According to ML-r²SCAN+rVV10, amorphous Sb30Se55Te15 (remark: a learned potential made the glass) has a formation energy of -0.09 eV per atom.